ML-r2SCAN with HSE06 band edges gives the point defect Ge_Sb in IrSb2 (space group No. 14) (in the growth that favours it most) (remark: further charges may be stable) a formation energy ΔEf with the Fermi level at the center of the bandgap of 0.18 eV. ML-r2SCAN with HSE06 band edges predicts that the point defect Al_Sc in ScSF (space group No. 11) (in the growth that favours it most) (remark: further charges may be stable) has a formation energy ΔEf with the Fermi level at the center of the bandgap of 0.83 eV. ML-r2SCAN with HSE06 band edges predicts that Hg on Se's site in HgRh2Se4 (space group Fd-3m) (in the growth that favours it most) (remark: further charges may be stable) has a formation energy ΔEf with the Fermi level at the center of the bandgap of 1.33 eV. ML-r2SCAN+rVV10 with HSE06 band edges gives the point defect Mg_Be in MgBe2Te3 (space group No. 9) (in the growth that favours it most) (remark: further charges may be stable) a formation energy ΔEf with the Fermi level at the center of the bandgap of 0.14 eV. ML-r2SCAN+rVV10 with HSE06 band edges predicts that the point defect Pd_Sb in ordered GaSb0.25As0.75 (space group No. 215) (in the growth that favours it most) (remark: further charges may be stable) has a formation energy ΔEf with the Fermi level at the center of the bandgap of 1.89 eV. ML-r2SCAN with HSE06 band edges predicts that the point defect As_S in CuNbS3 (space group No. 62) (in the growth that favours it most) (remark: further charges may be stable) has a formation energy ΔEf with the Fermi level at the center of the bandgap of 1.43 eV. ML-r2SCAN+rVV10 with HSE06 band edges gives the point defect Co_Bi in CaAgBiS3 (space group No. 11) (in the growth that favours it most) (remark: further charges may be stable) a formation energy ΔEf with the Fermi level at the center of the bandgap of 0.85 eV. ML-r2SCAN with HSE06 band edges predicts that the point defect Pa_O in Ra2Pa2O7 (space group No. 74) (in the growth that favours it most) (remark: further charges may be stable) has a formation energy ΔEf with the Fermi level at the center of the bandgap of 2.03 eV. an ML model of the study of a defect (r2SCAN, against HSE06's band edges) predicts that the point defect Zn_Ga in Ga7BN8 (space group No. 8) (remark: further charges may be stable) has a defect formation enthalpy at mid-gap EF under the growth conditions most favourable to the defect of 0.99 eV. ML-r2SCAN+rVV10 with HSE06 band edges gives the point defect Cs_Ba in BaSc2Se4 (space group No. 10) (in the growth that favours it most) (remark: further charges may be stable) a formation energy ΔEf with the Fermi level at the center of the bandgap of 0.18 eV. an ML model of the study of a defect (r2SCAN, against HSE06's band edges) gives the point defect Ag_i in silicon(IV) oxide (SiO2) (space group No. 167) (remark: further charges may be stable) a defect formation enthalpy at mid-gap EF under the growth conditions most favourable to the defect of 2.54 eV. an ML model of the study of a defect (r2SCAN, against HSE06's band edges) predicts that the point defect Na_i in Cu2CdSnSe2S2 (space group No. 5) (remark: further charges may be stable) has a defect formation enthalpy at mid-gap EF under the growth conditions most favourable to the defect of 1.19 eV. ML-r2SCAN+rVV10 with HSE06 band edges gives the point defect Si_Sr in Sr2SnS3 (space group No. 15) (in the growth that favours it most) (remark: further charges may be stable) a formation energy ΔEf with the Fermi level at the center of the bandgap of 1.89 eV. ML-r2SCAN+rVV10 with HSE06 band edges gives the point defect Hg_Cu in Cu2HgHfTe4 (space group No. 121) (in the growth that favours it most) (remark: further charges may be stable) a formation energy ΔEf with the Fermi level at the center of the bandgap of 0.50 eV. ML-r2SCAN with HSE06 band edges gives the point defect La_Ca in Ca4P6O19 (space group No. 2) (in the growth that favours it most) (remark: further charges may be stable) a formation energy ΔEf with the Fermi level at the center of the bandgap of 0.51 eV. ML-r2SCAN+rVV10 with HSE06 band edges predicts that the point defect Al_Zn in dizinc stannate (Zn2SnO4) (space group No. 82) (in the growth that favours it most) (remark: further charges may be stable) has a formation energy ΔEf with the Fermi level at the center of the bandgap of -1.02 eV.